# ML estimates for materials that may not exist (not simulated directly)

formula  space group  case  functional  remark  formation energy with Fermi level in mid gap [eV]
tetragonal magnesium ditantalate (MgTa<sub>2</sub>O<sub>6</sub>)  P4<sub>2</sub>/mnm, #136  Fe<sub>Mg</sub>, in the growth regime where the defect forms most readily  ML-r2SCAN with HSE06 band edges  further charges may be stable  -0.6